Machine-learning estimates, not calculations

surrogate r²SCAN+rVV10 predicts that In$_{4}$Te$_{3}$(010) [Pnnm] covered by W(110) [Im$\bar{3}$m] (remark: this method failed a lab check: work of separation) has an interface separation energy of 1.2 J m⁻².

surrogate r²SCAN+rVV10 gives GaPO$_{4}$(10$\bar{1}$0) [P3$_{1}$21] covered by Ti$_{5}$Te$_{4}$(100) [I4/m] (remark: this method failed a lab check: work of separation) an interface separation energy of 0.6 J m⁻².

surrogate r²SCAN+rVV10 predicts that BaO$_{2}$(001) [I4/mmm] covered by NiSi$_{3}$P$_{4}$(100) [I$\bar{4}$2m] has an interface separation energy of 1.6 J m⁻².

surrogate r²SCAN+rVV10 predicts that Ba$_{2}$HfS$_{4}$(110) [I4/mmm] covered by In(101) [I4/mmm] (remark: this method failed a lab check: work of separation) has an interface separation energy of 0.5 J m⁻².

surrogate r²SCAN+rVV10 gives BaGeF$_{6}$(01$\bar{1}$2) [R$\bar{3}$m] covered by Mo$_{3}$Te$_{4}$(11$\bar{2}$0) [R$\bar{3}$] (remark: this method failed a lab check: work of separation) an interface separation energy of 0.3 J m⁻².

surrogate r²SCAN+rVV10 gives Si$_{3}$N$_{4}$(10$\bar{1}$0) [P6$_{3}$/m] covered by PrBr$_{3}$(10$\bar{1}$0) [P6$_{3}$/m] an interface separation energy of 0.5 J m⁻².

surrogate r²SCAN+rVV10 predicts that Sr$_{3}$BiN(110) [Pm$\bar{3}$m] covered by Si(110) [Fd$\bar{3}$m] has an interface separation energy of 1.5 J m⁻².

surrogate r²SCAN+rVV10 gives Hf$_{2}$N$_{2}$S(01$\bar{1}$1) [P$\bar{3}$m1] covered by Tc(10$\bar{1}$0) [P6$_{3}$/mmc] (remark: this method failed a lab check: work of separation) an interface separation energy of 2.6 J m⁻².

surrogate r²SCAN+rVV10 gives Co$_{2}$MnAl(100) [Fm$\bar{3}$m] covered by Mn$_{3}$Ga(001) [I4/mmm] an interface separation energy of 5 J m⁻².

surrogate r²SCAN+rVV10 gives MgV$_{2}$O$_{6}$(001) [C2/m] covered by Ru(0001) [P6$_{3}$/mmc] (remark: this method failed a lab check: work of separation) an interface separation energy of 1.4 J m⁻².

surrogate r²SCAN+rVV10 gives RbO(011) [Immm] covered by LiNbO$_{2}$(0001) [P6$_{3}$/mmc] an interface separation energy of 1.1 J m⁻².

surrogate r²SCAN+rVV10 predicts that I222 Ag2BaSnSe4(010) on R-3m Ba2PCl(0001) has an interface separation energy of 0.6 J m⁻².

surrogate r²SCAN+rVV10 predicts that R-3c GaBO3(10-11) on Fm-3m KBr(110) has an interface separation energy of 0.4 J m⁻².

surrogate r²SCAN+rVV10 predicts that NdTe(100) [Fm$\bar{3}$m] covered by TaN(100) [Fm$\bar{3}$m] has an interface separation energy of 1.5 J m⁻².

surrogate r²SCAN+rVV10 predicts that HfIr$_{3}$(110) [Pm$\bar{3}$m] covered by NiSi$_{2}$(110) [Fm$\bar{3}$m] has an interface separation energy of 5 J m⁻².

surrogate r²SCAN+rVV10 gives Zn(0001) bonded to NbB(010) (CrB structure) (remark: this method has passed no lab check, and failed one on pairs that react) a work of interfacial separation per unit area of 3.2 J m⁻².